Estimated by a model fitted to DFT

Q: What does estimated r2SCAN+rVV10 give for a film of TiAlN2 (001) [rock salt (100)] on NaBr (100) (remark: this method failed a lab check: work of separation)?
A: The work of separation per unit area is 0.64 J m⁻².

Q: What does estimated r2SCAN+rVV10 give for a film of LiPd (0001) on Al4C3 (0001) (remark: this method failed a lab check: work of separation)?
A: The work of separation per unit area is 1.63 J m⁻².

Q: What does estimated r2SCAN+rVV10 give for I4/mcm Mo5Si3(101) on Fm-3m Ir(111)?
A: The work of separation per unit area is 5.16 J m⁻².

Q: What does estimated r2SCAN+rVV10 give for P63/mmc Nb4AlC3(0001) on Fd-3m Si(110) (remark: this method failed a lab check: work of separation)?
A: The work of separation per unit area is 3.93 J m⁻².

Q: What does estimated r2SCAN+rVV10 give for a film of BaNbO3 (110) on Ba2CaWO6 (110) (remark: this method failed a lab check: work of separation)?
A: The work of separation per unit area is 1.58 J m⁻².

Q: What does estimated r2SCAN+rVV10 give for Fm-3m Co2MnSn(111) on Pnma PtSi(101)?
A: The work of separation per unit area is 3.71 J m⁻².

Task: estimate the estimated r2SCAN+rVV10 result for a film of Cu2HgGeS4 (001) on Cu2CdSnS4 (001).
Answer: work of separation per unit area 0.53 J m⁻²

Task: estimate the estimated r2SCAN+rVV10 result for a film of ThTe (110) on SrTiO3 (100) (remark: this method failed a lab check: work of separation).
Answer: work of separation per unit area 1.77 J m⁻²

Task: estimate the estimated r2SCAN+rVV10 result for a film of Fe3Al (111) on Ru5Si3 (010).
Answer: work of separation per unit area 4.42 J m⁻²

Q: What does estimated r2SCAN+rVV10 give for a film of ZrSi2 (021) on Cu2CdSiTe4 (110) (remark: this method failed a lab check: work of separation)?
A: The work of separation per unit area is 1.06 J m⁻².

Task: estimate the estimated r2SCAN+rVV10 result for I4/mmm MoSi2(001) on P4/mmm Ba2Nb5O9(001).
Answer: work of separation per unit area 1.32 J m⁻²

Q: What does estimated r2SCAN+rVV10 give for a film of ScAs (100) on AlInP2 (001) [zincblende (100)] (remark: this method failed a lab check: work of separation)?
A: The work of separation per unit area is 1.37 J m⁻².

Task: estimate the estimated r2SCAN+rVV10 result for a film of Co2B (110) on BaMoO4 (101) (remark: this method failed a lab check: work of separation).
Answer: work of separation per unit area 1.12 J m⁻²

Q: What does estimated r2SCAN+rVV10 give for a film of YCu5 (10-10) on hexagonal CdS (10-10) (remark: this method failed a lab check: work of separation)?
A: The work of separation per unit area is 1.69 J m⁻².

Task: estimate the estimated r2SCAN+rVV10 result for a film of HoTl (110) on YAlO3 (100) (remark: this method failed a lab check: work of separation).
Answer: work of separation per unit area 1.87 J m⁻²

Q: What does estimated r2SCAN+rVV10 give for a film of hexagonal Co (10-10) on trigonal SiO2 (10-11) (remark: this method failed a lab check: work of separation)?
A: The work of separation per unit area is 2.15 J m⁻².